crystal & space group & theory & minimum unscreened plasma energy over polarizations [eV] \\
\hline
Rh$_5$Pt$_6$Bi & P2$_1$, no. 4 & ML-r²SCAN & 3.1 \\
Y$_3$Mg$_6$Ni$_4$B$_9$ & Fddd, no. 70 & ML-r²SCAN & 2.0 \\
Ca$_2$Ni$_5$Si$_3$ & Ibam, no. 72 & ML-r²SCAN & 2.5 \\
Ca$_2$Mg$_3$In$_2$ & C2/m, no. 12 & ML-r²SCAN & 3.6 \\
LaTiCu$_2$Sn$_2$ & Amm2, no. 38 & ML-r²SCAN & 1.6 \\
La$_2$Hf$_4$Ga$_3$Sb & P$\bar{4}$m2, no. 115 & ML-r²SCAN & 1.7 \\
NbIn$_4$ & C2/m, no. 12 & ML-r²SCAN & 2.8 \\
YBa4InAl5 & P-6m2 & ML-r²SCAN & 2.1 \\
TiTaMnO & P$\bar{6}$m2, no. 187 & ML-r²SCAN & 1.9 \\
LaTiCu$_4$Ge$_2$ & Pmc2$_1$, no. 26 & ML-r²SCAN & 1.9 \\
MoAlRh & C2/m, no. 12 & ML-r²SCAN & 3.5 \\
BeCu$_2$B$_2$Te$_2$Au & P4/mmm, no. 123 & ML-r²SCAN & 2.2 \\
GaSi2 & Imm2 & ML-r²SCAN & 2.3 \\
Ca$_3$NiIn$_3$Sn$_2$ & P$\bar{6}$2m, no. 189 & ML-r²SCAN & 3.0 \\
Ag$_2$InGa & R$\bar{3}$m, no. 166 & ML-r²SCAN & 7.8 \\
Ca2AuZn & P4/mmm & ML-r²SCAN & 6.0 \\
CaPtGa$_{11}$ & C2/m, no. 12 & ML-r²SCAN & 4.9 \\
YMgRh$_2$Si$_2$ & P$\bar{3}$m1, no. 164 & ML-r²SCAN & 3.9 \\
SrIrPt$_2$ & Cmcm, no. 63 & ML-r²SCAN & 2.2 \\
Mg$_2$Sc$_4$Ag$_3$Pt$_3$ & P4/mmm, no. 123 & ML-r²SCAN & 3.8 \\
ScRuRhSb & Pmmm, no. 47 & ML-r²SCAN & 2.9 \\
La$_9$Al$_6$Fe$_4$Ni$_{12}$ & Pm, no. 6 & ML-r²SCAN & 1.3 \\
CuGa & Pnma & ML-r²SCAN & 6.7 \\
Zr$_5$TiSi$_8$Pt$_{10}$Au$_2$ & Pc, no. 7 & ML-r²SCAN & 1.3 \\